Estimates for ideal, clean interfaces

According to surrogate r²SCAN+rVV10, P-62m Yb3Si5(10-11) on P213 PdGa(110) has a work of separation of 2.5 J/m².

At the surrogate r²SCAN+rVV10 level, MoO₃(100) on top of BiO₂(100) shows a work of separation of 0.2 J/m².

According to surrogate r²SCAN+rVV10, P-3m1 Ag2F(01-11) on Fm-3m Al(111) has a work of separation of 2 J/m².

At the surrogate r²SCAN+rVV10 level, ErAs(100) on top of BaTe(100) (remark: this method failed a lab check: work of separation) shows a work of separation of 0.5 J/m².